compound; symmetry; method; hole mass (in the ab plane) [m_e]
CuAlSnSe4; I-4; ML-r²SCAN+rVV10; 0.9